Surrogate-model predictions

When a nearest-neighbor pair of interstitial H and Cl replacing a C atom in 3C-SiC is calculated with ML-HSE06, the binding energy of the +4 complex is -0.98 eV.
When a complex of an extra, interstitial hydrogen atom and a nickel interstitial in c-Si is calculated with ML-HSE06, the E_B (neutral) is 0.45 eV.
When a calcium atom occupying a hafnium site next to phosphorus on the oxygen site in monoclinic HfO2 [P21/c] is calculated with surrogate HSE06, the binding energy of the complex formed via Ca_Hf(-2) + P_O(-1) → Ca_Hf–P_O(-3) is -0.48 eV.